Estimated by a model fitted to DFT

ML-estimated HSE06 gives the Mn_i–Nb_Hf pair in monoclinic hafnium oxide (remark: shallow levels aren't counted) a transition level above valence band (+1/0) of 3.64 eV.
surrogate HSE06 gives the Ti_Mo–Ta_Mo pair in 2H-molybdenum disulfide (P63/mmc, No. 194) (remark: shallow levels aren't counted) a transition level above valence band (-1/-2) of 0.61 eV.
ML-predicted HSE06 gives the V_B–Re_B pair in zinc-blende boron nitride (remark: shallow levels aren't counted) a transition level above valence band (+2/+1) of 0.22 eV.
surrogate HSE06 predicts that the Mn_Si–Mn_Si pair in beta-silicon nitride (P63/m, No. 176) (remark: shallow levels aren't counted) has a transition level above valence band (0/-1) of 2.12 eV.